## La<sub>3</sub>Pd<sub>2</sub> (P4/mbm)
ML-DFT-r2SCAN results
imaginary part of the dielectric constant due to interband transitions at 3 eV: 10

## BaZrO<sub>2</sub> (R-3m)
ML-DFT-r2SCAN results
imaginary part of the dielectric constant due to interband transitions at 3 eV: 4.0

## ZrSc4Ga3Cu9Ni4 (R3m)
ML-DFT-r2SCAN results
imaginary part of the dielectric constant due to interband transitions at 3 eV: 12

## Cu<sub>2</sub>Ag<sub>3</sub>Mg<sub>4</sub> (C2/m)
ML-DFT-r2SCAN results
imaginary part of the dielectric constant due to interband transitions at 3 eV: 9

## SmInFe<sub>12</sub>Ni<sub>5</sub>Mo<sub>2</sub> (Pmmn)
ML-DFT-r2SCAN results
imaginary part of the dielectric constant due to interband transitions at 3 eV: 17

## Ta<sub>13</sub>FeMo<sub>15</sub>Ir<sub>3</sub> (P6<sub>3</sub>mc)
ML-DFT-r2SCAN results
imaginary part of the dielectric constant due to interband transitions at 3 eV: 22

## CaY<sub>3</sub>VC<sub>8</sub> (Immm)
ML-DFT-r2SCAN results
imaginary part of the dielectric constant due to interband transitions at 3 eV: 5.8

## Fe<sub>3</sub>CoSi<sub>6</sub>Ni<sub>2</sub> (P2/m)
ML-DFT-r2SCAN results
imaginary part of the dielectric constant due to interband transitions at 3 eV: 13

## Co<sub>2</sub>NiS<sub>4</sub> (Fd-3m)
ML-DFT-r2SCAN results
imaginary part of the dielectric constant due to interband transitions at 3 eV: 10

## Ca2ScAl2 (P4/mbm)
ML-DFT-r2SCAN results
imaginary part of the dielectric constant due to interband transitions at 3 eV: 6.2

## PdMg<sub>8</sub> (I4/mmm)
ML-DFT-r2SCAN results
imaginary part of the dielectric constant due to interband transitions at 3 eV: 4.6

## In2CuGe2Mo (Pmm2)
ML-DFT-r2SCAN results
imaginary part of the dielectric constant due to interband transitions at 3 eV: 23

## Sc2Ag3Ge (Cmmm)
ML-DFT-r2SCAN results
imaginary part of the dielectric constant due to interband transitions at 3 eV: 10

## TiCrP<sub>2</sub> (P-3m1)
ML-DFT-r2SCAN results
imaginary part of the dielectric constant due to interband transitions at 3 eV: 13

## SrFe<sub>2</sub>N<sub>2</sub> (I4/mmm)
ML-DFT-r2SCAN results
imaginary part of the dielectric constant due to interband transitions at 3 eV: 7.2

## Mn3CuC (Pm-3m)
ML-DFT-r2SCAN results
imaginary part of the dielectric constant due to interband transitions at 3 eV: 13

## ordered ScMg<sub>0.5</sub>Zn<sub>1.5</sub> (P4/mmm)
ML-DFT-r2SCAN results
imaginary part of the dielectric constant due to interband transitions at 3 eV: 13

## Mg<sub>2</sub>Ni<sub>2</sub>In<sub>3</sub> (C2/m)
ML-DFT-r2SCAN results
imaginary part of the dielectric constant due to interband transitions at 3 eV: 16

## ZrPdIn2 (I4/mmm)
ML-DFT-r2SCAN results
imaginary part of the dielectric constant due to interband transitions at 3 eV: 15

## ordered Si<sub>0.5</sub>Sn<sub>0.5</sub> (P6/mmm)
ML-DFT-r2SCAN results
imaginary part of the dielectric constant due to interband transitions at 3 eV: 17

## Y<sub>2</sub>Co<sub>2</sub>Al (Immm)
ML-DFT-r2SCAN results
imaginary part of the dielectric constant due to interband transitions at 3 eV: 12

## YRh<sub>6</sub>Cu<sub>5</sub> (Cmmm)
ML-DFT-r2SCAN results
imaginary part of the dielectric constant due to interband transitions at 3 eV: 14

## NiPdS<sub>4</sub> (C2/m)
ML-r2SCAN+rVV10 results
imaginary part of the dielectric constant due to interband transitions at 3 eV: 11

## La2Ir3GeSi4 (P63/mmc)
ML-DFT-r2SCAN results
imaginary part of the dielectric constant due to interband transitions at 3 eV: 11

## Sr<sub>2</sub>Mg<sub>7</sub>Sn (P-4m2)
ML-DFT-r2SCAN results
imaginary part of the dielectric constant due to interband transitions at 3 eV: 7.7

## Zn<sub>2</sub>GaB<sub>3</sub>Ir<sub>9</sub>Rh (P3m1)
ML-DFT-r2SCAN results
imaginary part of the dielectric constant due to interband transitions at 3 eV: 15

## Te<sub>6</sub>WIn (Pm-3)
ML-DFT-r2SCAN results
imaginary part of the dielectric constant due to interband transitions at 3 eV: 16

## Zr<sub>16</sub>Co<sub>4</sub>Ni<sub>3</sub>Pd<sub>9</sub> (Pmm2)
ML-DFT-r2SCAN results
imaginary part of the dielectric constant due to interband transitions at 3 eV: 15

## Zr<sub>3</sub>SiSn<sub>2</sub>Bi (P-31m)
ML-DFT-r2SCAN results
imaginary part of the dielectric constant due to interband transitions at 3 eV: 17

## Mg<sub>2</sub>AuGe (P6<sub>3</sub>/mmc)
ML-DFT-r2SCAN results
imaginary part of the dielectric constant due to interband transitions at 3 eV: 16

## V<sub>3</sub>Mo<sub>7</sub> (C2/m)
ML-DFT-r2SCAN results
imaginary part of the dielectric constant due to interband transitions at 3 eV: 24

## V<sub>2</sub>NiAu (P4/mmm)
ML-DFT-r2SCAN results
imaginary part of the dielectric constant due to interband transitions at 3 eV: 20